ML-r2SCAN+D3 predicts that amorphous As15Si4Sb43Se38 (remark: a learned potential made the glass) has a per-atom formation energy of -0.07 eV atom⁻¹.

ML-r2SCAN gives amorphous Se76Sr24 oxynitride with 35% N (remark: a learned potential made the glass) a per-atom formation energy of -1.38 eV atom⁻¹.

ML-r2SCAN+D3 gives non-crystalline Ge20Sb7S73 (remark: a learned potential made the glass) a per-atom formation energy of -0.18 eV atom⁻¹.

ML-r2SCAN+D3 gives non-crystalline Si28Sb17Te38Se17 (remark: a learned potential made the glass) a per-atom formation energy of -0.07 eV atom⁻¹.

ML-r2SCAN predicts that non-crystalline 58SiO2·22SrO·20TiO2 (remark: a learned potential made the glass) has a per-atom formation energy of -3.08 eV atom⁻¹.

ML-r2SCAN predicts that amorphous Si64Al32Ti4 oxynitride with 14% N (remark: a learned potential made the glass) has a per-atom formation energy of -2.67 eV atom⁻¹.

ML-r2SCAN gives non-crystalline Si0.68La0.2Sc0.12O1.271N0.38 (remark: a learned potential made the glass) a per-atom formation energy of -2.71 eV atom⁻¹.

ML-r2SCAN gives non-crystalline 66.7SiO2·30.7Al2O3·2.6TiO2 (remark: a learned potential made the glass) a per-atom formation energy of -3.00 eV atom⁻¹.

ML-r2SCAN+D3 gives non-crystalline Si12Te26S62 (remark: a learned potential made the glass) a per-atom formation energy of -0.21 eV atom⁻¹.

ML-r2SCAN+D3 predicts that non-crystalline Ge22Se78 (remark: a learned potential made the glass) has a per-atom formation energy of -0.10 eV atom⁻¹.

ML-r2SCAN predicts that amorphous Rh52Si48 oxynitride with 9% N (remark: a learned potential made the glass) has a per-atom formation energy of -2.25 eV atom⁻¹.

ML-r2SCAN+D3 gives non-crystalline Si4Sb11Te85 (remark: a learned potential made the glass) a per-atom formation energy of 0.08 eV atom⁻¹.

ML-r2SCAN+D3 gives non-crystalline Sn9Hg4Ge16Se71 (remark: a learned potential made the glass) a per-atom formation energy of -0.17 eV atom⁻¹.

ML-r2SCAN gives non-crystalline Al0.57Si0.37La0.06O1.467N0.145 (remark: a learned potential made the glass) a per-atom formation energy of -2.89 eV atom⁻¹.

ML-r2SCAN gives amorphous Mn68Si32 oxynitride with 27% N (remark: a learned potential made the glass) a per-atom formation energy of -2.01 eV atom⁻¹.

ML-r2SCAN+D3 predicts that amorphous Ge23Se9S35Te33 (remark: a learned potential made the glass) has a per-atom formation energy of -0.11 eV atom⁻¹.

ML-r2SCAN predicts that non-crystalline 76.6SiO2·11.4Ta2O5·9.1TiO2·2.9La2O3 (remark: a learned potential made the glass) has a per-atom formation energy of -2.98 eV atom⁻¹.

ML-r2SCAN predicts that non-crystalline Ta0.44Ge0.43Y0.13O1.078N0.718 (remark: a learned potential made the glass) has a per-atom formation energy of -1.94 eV atom⁻¹.

ML-r2SCAN gives non-crystalline 56.2Al2O3·43.8MgO (remark: a learned potential made the glass) a per-atom formation energy of -3.05 eV atom⁻¹.

ML-r2SCAN predicts that non-crystalline (SiO2)0.8(MgO)0.17(SrO)0.03 (remark: a learned potential made the glass) has a per-atom formation energy of -2.92 eV atom⁻¹.

ML-r2SCAN predicts that non-crystalline Al0.57Si0.43O1.205N0.34 (remark: a learned potential made the glass) has a per-atom formation energy of -2.55 eV atom⁻¹.

ML-r2SCAN+D3 predicts that non-crystalline Ga10Ge30Te13S47 (remark: a learned potential made the glass) has a per-atom formation energy of -0.29 eV atom⁻¹.

ML-r2SCAN+D3 gives non-crystalline As42Se15S43 (remark: a learned potential made the glass) a per-atom formation energy of -0.04 eV atom⁻¹.

ML-r2SCAN predicts that non-crystalline 74.2SiO2·25.8Sc2O3 (remark: a learned potential made the glass) has a per-atom formation energy of -3.19 eV atom⁻¹.

ML-r2SCAN+D3 gives non-crystalline Ge37As37Te7Se19 (remark: a learned potential made the glass) a per-atom formation energy of 0.02 eV atom⁻¹.

ML-r2SCAN gives non-crystalline Si0.56Ta0.44O1.784N0.29 (remark: a learned potential made the glass) a per-atom formation energy of -2.60 eV atom⁻¹.

ML-r2SCAN predicts that non-crystalline Si0.62Al0.31Ti0.07O1.658N0.125 (remark: a learned potential made the glass) has a per-atom formation energy of -2.82 eV atom⁻¹.

ML-r2SCAN+D3 predicts that non-crystalline Ge13Si11As8Se68 (remark: a learned potential made the glass) has a per-atom formation energy of -0.20 eV atom⁻¹.

ML-r2SCAN predicts that non-crystalline Si0.71Ta0.19Ti0.1O1.323N0.515 (remark: a learned potential made the glass) has a per-atom formation energy of -2.32 eV atom⁻¹.

ML-r2SCAN predicts that amorphous Si42Y41Ta17 oxide (remark: a learned potential made the glass) has a per-atom formation energy of -3.29 eV atom⁻¹.

ML-r2SCAN gives amorphous La61Sb39 oxide (remark: a learned potential made the glass) a per-atom formation energy of -2.85 eV atom⁻¹.

ML-r2SCAN gives non-crystalline (SiO2)0.97(MgO)0.03 (remark: a learned potential made the glass) a per-atom formation energy of -2.92 eV atom⁻¹.